A fitted model's guesses for possibly hypothetical materials (not first-principles results)

LiAlSiO4 (P-1) was studied in ML-r2SCAN+SOC, where its conduction spin splitting equals 0.0 meV.